Ag [Im-3m, #229], dilute Mn impurity by ML-DFT (r2SCAN) → solution energy relative to the elemental solute 0.22 eV